Approximate values from a learned model for possibly hypothetical materials:

[ML-r²SCAN with HSE06 band edges] IrTiSbO6 [P42nm, #102], H interstitial defect, under the most favorable growth conditions for the defect (remark: further charges may be stable): formation energy with Fermi level in mid gap = 1.09 eV
[ML-r²SCANh] Rb2TeO3 [P-3, #147] (remark: without LO-TO splitting): top optical phonon = 782 cm⁻¹
[ML-DFT (r2SCAN)] amorphous S88Sc12 oxide (remark: a learned potential made the glass): estimated gap with tail states = 4.03 eV
[ML-r²SCAN+rVV10] AgZn2O(TlO3) [P1], neutral O vacancy, O-rich: defect formation energy = 1.47 eV
[ML-r²SCAN with hybrid band edges] 1L WS2/a-Be2La2O5 interface (remark: a learned potential made the glass; this method failed a lab check): electron barrier = 3.45 eV
[ML-DFT (r2SCAN)] Ru [P63/mmc, #194], isolated Mo solute atom: heat of solution from its element = -0.24 eV
[ML-r²SCAN+rVV10 with HSE06 band edges] cubic NdCd(110) on a cubic SrO(100) substrate, lattice match 2 (remark: this method failed a lab check; 4f levels left out): electron barrier = 0.73 eV
[ML-r²SCAN with HSE06 band edges] Zn2TiO4 [P4322], interstitial H, in the growth that favours it most (remark: further charges may be stable): formation energy with Fermi level in mid gap = 0.44 eV
[ML-RPBE] RhW3 [Pm-3n, #223], (110) face: adsorption energy of O by RPBE = -1.53 eV
[ML-DFT (r2SCAN)] KNa2PO2S2 [C2]: mean electron mass = 0.45 electron masses
[ML-DFT (r2SCAN)] Ir [Fm-3m, #225], isolated Ba solute atom: heat of solution from its element = 5.51 eV
[ML-r²SCAN+rVV10] amorphous Ta2O5-doped HfO2 (16.3 mol% Ta2O5) (remark: a learned potential made the glass): formation energy = -3.52 eV/atom
[ML-r²SCAN+rVV10] amorphous HfO2/La2O3-doped SiO2 (12.3 mol% HfO2 and 11.7 mol% La2O3) (remark: a learned potential made the glass): Young's modulus = 72 GPa
[ML-DFT (r2SCAN)] SiPN3 [Pmn21, #31]: shear modulus = 117 GPa
[ML-DFT (r2SCAN)] Ac2Mn2O3Se2 [I4/mmm]: bulk modulus = 82 GPa
[an ML model of the study of adsorption in HSE06 (starting from r²SCAN's structures)] IrSn4 [Ccce], (110) surface: adsorption energy of H by HSE06 = -0.09 eV